Machine-learning estimates, not calculations

surrogate r²SCAN+rVV10 gives the rhenium (0001)/ruthenium diboride-structured osmium diboride (210) interface (remark: this method has passed no lab check, and failed one on pairs that react) a work of interfacial separation per unit area of 4.27 J m⁻². surrogate r²SCAN+rVV10 predicts that the rhodium (001)/rutile-structured osmium dioxide (101) interface (remark: this method has passed no lab check, and failed one on pairs that react) has a work of interfacial separation per unit area of 3.13 J m⁻². surrogate r²SCAN+rVV10 predicts that TiGa3 (101) [I4/mmm] deposited on molybdenum monocarbide (11-20) [P-6m2] has an interface separation energy of 3.54 J m⁻². surrogate r²SCAN+rVV10 predicts that LaNi2 (110) [Fd-3m] deposited on FeCo (110) [Pm-3m] has an interface separation energy of 3.41 J m⁻². surrogate r²SCAN+rVV10 gives Ni3Ge (110) [Pm-3m] deposited on triiron silicide (110) [Fm-3m] an interface separation energy of 4.59 J m⁻². surrogate r²SCAN+rVV10 gives strontium disulfide (112) [I4/mcm] deposited on zinc telluride (100) [F-43m] an interface separation energy of 0.63 J m⁻². surrogate r²SCAN+rVV10 gives P4/mbm Hf3Si2(100) on Fm-3m KBr(100) (remark: this method failed a lab check: work of separation) an interface separation energy of 0.62 J m⁻². surrogate r²SCAN+rVV10 predicts that P21/m PbTi3O7(001) on P3121 BaZnO2(10-10) has an interface separation energy of 1.79 J m⁻².